Estimates, from a fitted model

# ML-estimated band gap energy [eV]; ML-estimated average volume per atom [Å³]; ML-estimated nanoindentation hardness [GPa]
Er4InS9Si is 2.56 21.1 4.69
Ga1.04In0.96Se3 [No. 169] is 2.19 26.5 2.85
TcCl0.02Br3.98 is 1.32 29.4 0.98
Cu3HoS3 is 1.65 17.63 2.65
Zn3Si2O6 is 5.29 12.46 7.5
BiCsNaNbTe5 is 0.82 36.8 1.16
Fe2Ge5La2O12 is 1.95 13.18 7.1
Cu2ZnSn0.95Ge0.05S4 is 1.53 19.94 3.21